| crystal | space group | theory | electron effective mass m* [m₀] |
|---|---|---|---|
| CeLa2K3Te6 | No. 12 | ML-r2SCAN+rVV10 | 12 |
| WO2Cl2 | Pnma | ML-DFT (r2SCAN) | 1.6 |